Rough figures, taken from calculations and perturbed at random

We ran approximate DFT-r2SCAN on Cl migration by the interstitial mechanism in GaAs [F-43m] (zinc-blende, charge +1) and found that its Em (3D) is 1.2 eV.
When Si on N's site next to a vacancy of N in beta-Si3N4 [P63/m] is calculated with approximate DFT-HSE06, the trap level Et − Ev (-2/-3) is 5.54 eV.
When interstitial N adjacent to interstitial N in w-AlN is calculated with approximate DFT-HSE06, the E_bind for neutral defects (positive = bound) is 1.92 eV.
We ran approximate DFT-HSE06 on Au on Si's site next to interstitial H in diamond cubic Si [Fd-3m] and found that its trap level Et − Ev (0/-1) is -0.26 eV.
We ran approximate DFT-r2SCAN on P migration by the interstitial mechanism in SnO2 [P42/mnm] (rutile, charge +3) (remark: At the lowest form or the saddle a carrier is only weakly bound, and spreads over much of the supercell) and found that its energy barrier for migration along [0 0 1] is 2.08 eV.
We ran approximate DFT-r2SCAN on interstitial Ge (Ge(i)) diffusion in zinc-blende AlAs [F-43m, #216] (charge state +2) and found that its Em (3D) is 1.71 eV.
When a N dopant on an O site adjacent to a C dopant on an O site in alpha-quartz SiO2 [P3221, #154] is calculated with approximate DFT-HSE06, the E_bind for C(O)⁺¹ + N(O)⁰ ⇌ (C(O)–N(O))⁺¹ (positive = bound) is 4.41 eV.
When an O vacancy defect adjacent to a Ge dopant on an Y site in cubic Y2O3 [Ia-3, #206] is calculated with approximate DFT-HSE06, the E_bind for neutral defects (positive = bound) is 2.34 eV.
We ran approximate DFT-HSE06 on Hf migration by the interstitial mechanism in YOF [R-3m] (rhombohedral, charge +2, unpaired electrons: 2) (remark: If the spin changes on the way, to 0 unpaired electrons, the barrier in r2SCAN could be as low as 3.91 eV) and found that its Em in the (0 0 1) plane is 3.77 eV.
When interstitial Cu (Cu(i)) diffusion in zinc-blende GaP [F-43m, #216] (charge state +1) is calculated with approximate DFT-r2SCAN, the Em (3D) is 0.18 eV.
We ran approximate DFT-HSE06 on a B vacancy defect adjacent to a Mg dopant on a B site in hexagonal BN (remark: Mg_B–v_B(0) can rearrange into a lower defect; Mg_B–v_B(0) has rearranged away from the named sites; Mg_B–v_B(-1) has rearranged away from the named sites; Mg_B–v_B can rearrange into a lower defect) and found that its trap level Et − Ev (0/-1) is 2.17 eV.
When vacancy-assisted diffusion of substitutional Cl on O sites in hexagonal La2O3 [P-3m1, #164] (charge state +3) is calculated with approximate DFT-HSE06 (remark: The guest and the vacancy have formal charges of one sign, so they may repel, and be kept together only by the definition; In r2SCAN a form with the empty site further from the guest, or the host further rearranged, lies up to 0.2 eV below the lowest compact form), the Em in the (0 0 1) plane is 0.97 eV.
We ran approximate DFT-HSE06 on vacancy-assisted diffusion of substitutional Ge on Si sites in 4H-SiC [P63mc, #186] (charge state 0, unpaired electrons: 2) and found that its barrier to migration along, but not necessarily only along, [2 1 0] is 5.3 eV.
We ran approximate DFT-r2SCAN on interstitial As (As(i)) diffusion in rhombohedral LaAlO3 [R-3c, #167] (charge state -1) (remark: r2SCAN's barrier changed by -0.35 eV from the smaller supercell to the larger, so it may not be converged in the cell's size) and found that its Em (3D) is 1.15 eV.
When a Sn dopant on a Ga site adjacent to a Sn dopant on a Ga site in indium gallium zinc oxide InGaZnO4 [P2/m, #10] (alloy in an ordered configuration) is calculated with approximate DFT-HSE06, the E_bind for p-type limit, EF = Ev (positive = bound) is -0.1 eV.
We ran approximate DFT-r2SCAN on interstitial Pt (Pt(i)) diffusion in bulk 2H-MoS2 [P63/mmc, #194] (charge state 0) (remark: r2SCAN's barrier changed by -0.10 eV from the smaller supercell to the larger, so it may not be converged in the cell's size) and found that its Em in the (0 0 1) plane is 0.98 eV.
We ran approximate DFT-HSE06 on an Y dopant on a Sn site adjacent to an In dopant on a Sn site in romarchite (SnO) and found that its E_bind for EF = Ev + Eg/2 (positive = bound) is 0.19 eV.
When an Al vacancy defect adjacent to a F dopant on an O site in alpha-Al2O3 is calculated with approximate DFT-HSE06 (remark: v_Al can rearrange into a lower defect), the E_bind for EF = Ev + Eg/2 (positive = bound) is 2 eV.
We ran approximate DFT-HSE06 on the O interstitial adjacent to a substitutional P dopant in diamond-cubic Ge [Fd-3m, #227] and found that its E_bind for P(Ge)⁺¹ + O(i)⁰ ⇌ (P(Ge)–O(i))⁺¹ (positive = bound) is 0.81 eV.
When As on N's site next to F on N's site in wurtzite GaN [P63mc] is calculated with approximate DFT-HSE06, the E_bind for neutral defects (positive = bound) is 1.69 eV.
When an O vacancy defect adjacent to a C dopant on an O site in m-ZrO2 is calculated with approximate DFT-HSE06, the trap level Et − Ev (0/-1) is 4.54 eV.
We ran approximate DFT-HSE06 on a Ti dopant on a Hf site adjacent to a Mg dopant on a Hf site in hafnium zirconium oxide HfZrO4 [Pc, #7] (alloy in an ordered configuration) (remark: the host may rearrange around Mg_Hf(0)) and found that its E_bind for Mg(Hf)⁰ + Ti(Hf)⁰ ⇌ (Mg(Hf)–Ti(Hf))⁰ (positive = bound) is 0.34 eV.
When B on Mg's site next to Na on Mg's site in MgO [Fm-3m] is calculated with approximate DFT-HSE06, the E_bind for B(Mg)⁰ + Na(Mg)⁻¹ ⇌ (B(Mg)–Na(Mg))⁻¹ (positive = bound) is 0.11 eV.
When a Zr dopant on a Sc site adjacent to an Al dopant on a Sc site in cubic Sc2O3 [Ia-3, #206] is calculated with approximate DFT-HSE06, the E_bind for n-type limit, EF = Ec (positive = bound) is 0.63 eV.